## Co$_2$Ti$_3$ in #12
ML-r2SCAN meta-GGA results
estimated E$_{gap}$: 0.00 eV

## RhPd$_2$Sb in #123
ML-r2SCAN meta-GGA results
Drude plasma energy ħΩ_p: 2.52 eV

## Zn2MnTe3 in P3m1
ML-HSE06 hybrid DFT results
estimated E$_{gap}$: 2.44 eV

## Ir$_2$Mo$_3$Ti$_4$O$_{21}$ in #191
ML-r2SCAN meta-GGA results
ΔE$_f$: -2.20 eV per atom

## CrBP$_2$N in #187, absolute temperature 300 K
ML-r2SCAN meta-GGA results
isotope-pure lattice thermal conductivity (LTC): 118 W m-1 K-1

## film of Tl(0001) on B-terminated aluminium diboride-type MgB$_2$(0001)
ML-r2SCAN+rVV10 results
remark: this method failed a lab check
ideal work of separation (W$_{sep}$): 1.89 J/m2

## Si$_{1-x}$Ge$_x$ (x = 0.59375)/Si heterojunction, coherently strained to (110)-oriented Si$_{0.25}$Ge$_{0.75}$
ML-HSE06 with spin–orbit coupling results
remark: this method failed a lab check
E$_c$(Si) - E$_c$(Si$_{0.40625}$Ge$_{0.59375}$): -0.38 eV

## GaLa$_3$N$_4$ in #31, (010) face
ML-r2SCAN+rVV10 results
surface energy γ: 0.93 J/m2

## barium silicofluoride (BaSiF$_6$) in #166, F vacancy
ML-r2SCAN with HSE06 band edges results
remark: further charges may be stable
(0/1+) donor level above the valence band: 6.91 eV

## Co$_2$CdF$_8$ in #14
ML-r2SCAN+U results
average electron effective mass: 42 m_e

## 1L-InSe contacted by PdBi$_2$
ML-r2SCAN+rVV10 with HSE06 band edges results
remark: this method failed a lab check
electron barrier height: 0.08 eV

## Ba2LaTaO6 in P21/c, Y on Ba's site
ML-r2SCAN with HSE06 band edges results
remark: further charges may be stable
(0/1+) donor level above the valence band: 4.76 eV

## AlNi$_2$Si in #225
ML-r2SCAN meta-GGA results
bulk modulus K: 201 GPa

## Sc4In4NO3 in R3m
ML-r2SCAN, quasi-harmonic to first order results
mean linear thermal expansion coefficient at 300 K from r2SCAN: 12.8 ppm/°C

## InLuKF$_4$ in #10
ML-r2SCAN meta-GGA results
hole eff. mass: 1.26 m_e

## HfMo2 on Ge(110)
ML-r2SCAN meta-GGA results
interfacial energy per unit area (γ$_{int}$): 0.41 J/m2

## tetragonal FeF$_2$(110)/tetragonal CuGaS$_2$(103) heterojunction
ML-r2SCAN+rVV10 with HSE06 band edges results
E$_v$(FeF$_2$) - E$_v$(CuGaS$_2$): -0.56 eV

## Rh$_7$Pa$_3$P$_4$ in #12, (100) face
ML-r2SCAN meta-GGA results
surface energy γ: 1.58 J/m2

## amorphous Sb–Te–S (26 at.% Sb, 10 at.% Te and 64 at.% S)
ML-HSE06 hybrid DFT results
remark: a learned potential made the glass
estimated band gap (tail states excluded): 1.69 eV

## amorphous Al$_{0.46}$La$_{0.38}$Ti$_{0.16}$O$_x$
an ML model of a learned potential results
ρ: 4.60 g/cc

## VNbEu$_2$O$_8$ in #8
ML-DFT (PBEsol) results
G: 45.2 GPa

## orthorhombic Mo$_2$C(010) grown on tetragonal ZnGeAs$_2$(110)
ML-r2SCAN+rVV10 results
remark: this method failed a lab check
separation work: 2.66 J/m2

## Ac$_2$Cs$_2$Sb$_2$S$_7$ in #5
ML-r2SCAN+rVV10 results
hole eff. mass: 2.06 m_e

## IrY$_2$Sb in #38
ML-r2SCAN meta-GGA results
Drude plasma energy ħΩ_p: 2.32 eV

## amorphous Hf-Al-O-N (cation ratio Hf:Al = 80:20, N/(N+O) = 0.26)
ML-r2SCAN+rVV10 results
remark: a learned potential made the glass
elastic modulus: 163 GPa

## a-Zn$_2$Y$_2$O$_5$/1L-MoS$_2$ gate stack
ML-r2SCAN with hybrid band edges results
remark: a learned potential made the glass; this method failed a lab check
electron tunneling barrier: 2.17 eV

## Cr$_{20}$PbGdLi$_2$O$_{32}$ in #1
ML-r2SCAN meta-GGA results
estimated E$_{gap}$: 0.90 eV

## Mg$_3$TaZnSb$_4$Pd$_3$ in #123
ML-r2SCAN+rVV10 results
ΔE$_f$: -0.42 eV per atom

## F-43m AlAs(110) on P63/mmc MoTe2(0001)
ML-r2SCAN+rVV10 with HSE06 band edges results
E$_v$(AlAs) - E$_v$(MoTe$_2$): -0.57 eV

## Mo$_{12}$Ce$_8$La$_5$N$_{25}$ in #139
ML-r2SCAN+rVV10 results
estimated E$_{gap}$: 0.00 eV

## Co3V on amorphous ZrO2 with 4.5 O/nm² between them
ML-r2SCAN meta-GGA results
remark: a learned potential made the glass
unrelaxed interfacial separation energy per unit area: 3.20 J/m2

## MnGeTeO$_6$ in #149
ML-r2SCAN+U results
remark: without LO-TO splitting
top zone-centre optical mode: 704 cm⁻¹